Machine-learning estimates, not calculations

When the interstitial Co atom in the 0 charge state in CaF2 (fluorite-type) is calculated with surrogate r2SCAN, the long-range migration barrier is 0.98 eV. When Mn on the Ga site paired with a Ga vacancy carrying total charge -4 in Ga2O3 in C2/m (β-phase) is calculated with ML-r2SCAN, the diffusion barrier is 2 eV. When Mn substituting Ga and migrating via a Ga vacancy with charge -3 in GaN (wurtzite) is calculated with surrogate r2SCAN, the migration barrier is 2.08 eV. When the +2 state of diffusing W interstitials in SiC (4H) is calculated with surrogate r2SCAN, the diffusion barrier is 2.36 eV. We ran estimated HSE06 on Cl on O moving with a neighbouring V_O carrying total charge +1 in La2O3 (hexagonal) and found that its migration barrier is 2.76 eV. We ran ML-r2SCAN on mobile interstitial W in charge state 0 in Al2O3 in C2/m (θ-phase) and found that its rate-limiting migration barrier is 0.84 eV. When the -3 state of the Al_In–V_In complex in InP (zinc-blende) is calculated with ML-predicted HSE06, the migration barrier is 2.25 eV. We ran surrogate r2SCAN on chromium migration by the interstitial mechanism in GeO2 in P42/mnm (rutile, charge +1) and found that its migration barrier is 0.54 eV. We ran ML-r2SCAN on S_C with a neighbouring V_C in TiC (rock-salt) and found that its hopping barrier for long-range diffusion is 4.24 eV. We ran surrogate r2SCAN on Lu_i, q = +3 in Si3N4 in P63/m (β-phase) and found that its rate-limiting migration barrier is 0.37 eV. We ran surrogate r2SCAN on the 0 state of interstitial Ru in TiO2 (rutile) and found that its migration barrier is 1.23 eV. We ran surrogate r2SCAN on mobile interstitial B in Nb (bcc) and found that its migration barrier is 1.06 eV. We ran estimated r2SCAN on Cl_N–V_N pair with charge +3 in BN (hexagonal) and found that its rate-limiting migration barrier is 5.17 eV. When the C interstitial, q = -2 in ZrSiO4 in I41/amd (zircon-type) is calculated with ML-estimated r2SCAN, the migration energy is 1.29 eV. When the +1 state of vacancy-assisted F on C sites (with V_C) in C (diamond-cubic) is calculated with estimated r2SCAN, the migration barrier is 5.16 eV. When Hf in interstitial configuration carrying total charge +2 in wurtzite BeO is calculated with ML-r2SCAN, the rate-limiting migration barrier is 1.88 eV.